| Formula | Space group | Case | Theory | Remark | Result |
|---|---|---|---|---|---|
| orthorhombic ZnSb (100) covered by orthorhombic Ru5Si3 (010) | - | - | ML-r²SCAN+rVV10 | this method failed a lab check | interfacial work of separation 2.37 J/m^2 |
| K0.5Na0.5TaO3/Sr0.5Pb0.5HfO3 on La0.5Y0.5ScO3(001) | - | - | an ML model of a dielectric-dependent hybrid + SOC | this method failed a lab check | conduction-band offset (Sr0.5Pb0.5HfO3 minus K0.5Na0.5TaO3) 1.11 eV |
| Mg13Cd4VO18 | P4/nmm | (001) surface | ML-RPBE | - | hydrogen adsorption energy calculated with the RPBE functional -0.09 eV |
| Zr2Rh on top of 6H-SiC (000-1) | - | - | ML-r²SCAN with HSE06 band edges | this method failed a lab check | Φ_Bn 1.36 eV |